Estimates for ideal, clean interfaces

According to ML-predicted r2SCAN+rVV10, Cd(0001) on a Sm2O2Se(01-11) substrate (remark: this method failed a lab check: work of separation) has a work of separation of 0.5 J m⁻².
At the ML-predicted r2SCAN+rVV10 level, Pnma TiSi(001) on Cmcm ScGe(010) shows a work of separation of 2.2 J m⁻².
At the ML-predicted r2SCAN+rVV10 level, InAs(100) on a NdSF(001) substrate shows a work of separation of 0.4 J m⁻².
At the ML-predicted r2SCAN+rVV10 level, CoSi(110) on a Fe3Al2Si4(010) substrate shows a work of separation of 3 J m⁻².
At the ML-predicted r2SCAN+rVV10 level, Ti2C(110) on a MgRh2O4(110) substrate (remark: this method failed a lab check: work of separation) shows a work of separation of 6.6 J m⁻².
At the ML-predicted r2SCAN+rVV10 level, Pm-3m LuPd(110) on Fm-3m Ni(111) shows a work of separation of 3.7 J m⁻².
According to ML-predicted r2SCAN+rVV10, Ti2InN(0001) on a TiSi2(001) (Fddd) substrate has a work of separation of 4.3 J m⁻².
According to ML-predicted r2SCAN+rVV10, LaCrO3(001) on a Gd3NbO7(100) substrate has a work of separation of 1.7 J m⁻².